Approximate values: calculated results with some random noise added.

The approximate r2SCAN meta-GGA functional places the ΔG_seg (bulk → GB) for H in the W matrix (T = 700 K) at -1.04 eV.
The entry for Mn in the W matrix (T = 400 K) records the approximate r2SCAN meta-GGA ΔG_seg (bulk → GB) as -0.97 eV.
Going by approximate r2SCAN meta-GGA, the ΔG_seg (bulk → GB) for S in Al at 600 K should be -1.38 eV.
Estimated ΔG_seg (bulk → GB) for Sb in the Ag matrix (T = 600 K) (approximate r2SCAN meta-GGA): -0.2 eV.
Approximate r2SCAN meta-GGA predicts the ΔG_seg (bulk → GB) for K in Cu at 500 K to be -1.85 eV.
